Machine-learning estimates, not calculations

- cubic ZnSe, gallium–calcium defect pair (Ga_Se–Ca_Zn): surrogate HSE complex binding energy (positive if bound) for Ca_Zn^{0} + Ga_Se^{-1} -> (Ca_Zn-Ga_Se)^{-1} 0.01 eV
- β-Ga2O3, nitrogen–beryllium defect pair (N_i–Be_Ga): surrogate HSE complex binding energy (positive if bound) for neutral pair from neutral constituents 2.38 eV
- beta-Si3N4 in P63/m, Al on Si's site next to Sc on Si's site: ML-HSE complex binding energy (positive if bound) for neutral pair from neutral constituents 0.38 eV
- α-CaF2, zinc–scandium defect pair (Zn_Ca–Sc_Ca): ML-estimated HSE complex binding energy (positive if bound) for Fermi level in the middle of the gap 0.23 eV
- zinc blende Si0.5Ge0.5, barium–boron defect pair (Ba_Ge–B_Ge), ordered mixed crystal: ML-estimated HSE complex binding energy (positive if bound) for neutral pair from neutral constituents 1.17 eV
- zinc blende ZnS in F-43m, rhenium–beryllium defect pair (Re_Zn–Be_Zn): ML-predicted HSE complex binding energy (positive if bound) for Be_Zn^{0} + Re_Zn^{-1} -> (Be_Zn-Re_Zn)^{-1} 0.1 eV
- rutile TiO2 in P42/mnm, interstitial Fe next to interstitial H: estimated HSE complex binding energy (positive if bound) for Fe_i^{0} + H_i^{+1} -> (Fe_i-H_i)^{+1} 0.2 eV
- cubic diamond (C), nitrogen–bismuth defect pair (N_C–Bi_C): surrogate HSE complex binding energy (positive if bound) for Bi_C^{-1} + N_C^{0} -> (Bi_C-N_C)^{-1} 2.61 eV
- rutile SnO2 in P42/mnm, C on O's site next to Ca on Sn's site: estimated HSE complex binding energy (positive if bound) for Fermi level at the valence band maximum 2.8 eV
- rock salt MgO, vacancy–iron defect pair (V_O–Fe_Mg): surrogate HSE complex binding energy (positive if bound) for Fe_Mg^{-1} + V_O^{0} + e⁻ -> (Fe_Mg-V_O)^{-2} 0.78 eV
- molybdenite (MoS2) in P63/mmc, hydrogen–strontium defect pair (H_i–Sr_Mo): surrogate HSE complex binding energy (positive if bound) for Sr_Mo^{-1} + H_i^{+1} -> (Sr_Mo-H_i)^{0} 1.12 eV
- m-ZrO2, phosphorus–lanthanum defect pair (P_O–La_Zr): estimated HSE complex binding energy (positive if bound) for Fermi level at the host's own trapped hole's level 0.84 eV